# Neural-network predictions for possibly hypothetical materials

AgAlOF2 (C2/c) / ML-r²SCAN / predicted minimum direct energy gap 2.12 eV
SrNb$_8$Zn$_2$Ga$_4$Mo (Cm) / ML-r²SCAN / universal elastic anisotropy (A$_U$) 0.96
Tm$_4$O$_4$(BO$_3$)Cl (P2$_1$/c) / ML-r²SCAN / cell volume per atom 13.1 Å3/atom
CaPtBi (Pnma) / ML-r²SCAN / P-wave velocity V$_P$ 3.41 km/s